These calculated values have been blurred a little, so none is exact.

The approximate r²SCAN (Ansatz, on a learned potential's structure, mesh ang: 32) value of the GB segregation energy E_seg per defect for a Σ3(111) CSL boundary in Mo hosting oxygen in interstitial void no. 1 is about -2.57 eV.
With approximate LDA (VASP, on a learned potential's structure, mesh ang: 32), the GB segregation energy E_seg per defect for a Σ17(410) grain boundary in Cu with C at both interstitial site 2 and the loose substitutional site, and S at the tight substitutional site is about -0.90 eV.
Modelling W Σ3(112) with substitutional S at one expanded GB site in a cell of 4 times the boundary area with approximate r2SCAN, one finds that the GB segregation energy E_seg per defect is -0.35 eV.
[approximate r2SCAN] The GB segregation energy E_seg per defect for Mo Σ3(110) twist GB with C_i at site 1 is about -0.8 eV.
Going by approximate HSE06 (Ansatz, on a learned potential's structure, coarse mesh), the GB segregation energy E_seg per defect for the Cl-doped Ir Σ13(320) boundary (dopant on the loose substitutional site) should be about -3.59 eV.
Going by approximate LDA (VASP), the GB segregation energy E_seg per defect for a Σ9(114) grain boundary in Co, second form, with C in hole 1 and C in hole 3 should be about 0.21 eV.
Note on a Σ3(112) grain boundary in Cu with S for its tight atom, in a 2-fold cell: GB segregation energy E_seg per defect with approximate r²SCAN (Ansatz, on a learned potential's structure, mesh ang: 32) is about -0.3 eV.
System: a Σ = 3 (111) boundary in molybdenum with the atom at its spacious site removed (2-fold cell); functional: approximate r2SCAN; GB segregation energy E_seg per defect: -2.26 eV.
